| Crystal | Symmetry | Method | Elastic stiffness C13 [GPa] |
|---|---|---|---|
| monoclinic CaSrPt | C2/m | ML-r2SCAN+rVV10 | 18 |